Rough figures, taken from calculations and perturbed at random

[approximate HSE06] HfO2 (Pca21), complex of a Si_Hf substitution and a Ta_Hf substitution: energy released by the reaction Si_Hf(-2) + Ta_Hf(0) → Si_Hf–Ta_Hf(-2) = 0.09 eV
[approximate HSE06] wurtzite GaN, first-neighbour pair formed by Mg on the Ga sublattice and Sc substituting for Ga: pair binding energy for a Fermi level at mid-gap = -0.01 eV
[approximate HSE06] low quartz (SiO2), C_Si-Li_i pair (remark: C_Si–Li_i can rearrange into a lower defect): energy gain upon C_Si(0) + Li_i(0) → C_Si–Li_i(0) = 2.2 eV
[approximate HSE06] silicon, extra, interstitial H atom beside Se replacing a Si atom: stabilization energy of the pair in Se_Si(0) + H_i(+1) → Se_Si–H_i(+1) = 2.42 eV
[approximate HSE06] alpha-Al2O3 (R-3c), Mg_Al-Mg_Al complex: binding energy evaluated at mid-gap = -0.51 eV